Estimates from a network trained on simulations for materials that may not exist.

1. La2Sc3AlO9 in P-1: ML-r²SCAN electron polaron stabilization energy 279 meV
2. K5Si2TeS4F11 in P-43m: ML-r²SCAN electron polaron stabilization energy 189 meV
3. ScSbO4 in I41md: ML-r²SCAN electron polaron stabilization energy 108 meV
4. AgScTeS in C2: ML-r²SCAN+rVV10 and r²SCAN electron polaron stabilization energy 31 meV
5. KDyZnSe3 in Cmcm: ML-r²SCAN+rVV10 and r²SCAN electron polaron stabilization energy 48 meV
6. V3Zn2SbO11 in P-31c: ML-r²SCAN electron polaron stabilization energy 256 meV
7. Sb2TeSe2 in R3m: ML-r²SCAN+rVV10 and r²SCAN electron polaron stabilization energy 7 meV
8. CuMg2AlMo4 in I-42m: ML-r²SCAN electron polaron stabilization energy 17 meV